Predictions of a model fitted to DFT (not first-principles results)

## Mg3Bi2N4 in P21/c, (001) surface, from the bulk band edges
ML-HSE results
E_vac − E_VBM: 4.42 eV

## zinc beryllium fluoride (ZnBe₂F₆) in I4/mmm, tetragonal
ML-HSE results
ion-clamped dielectric constant: 1.86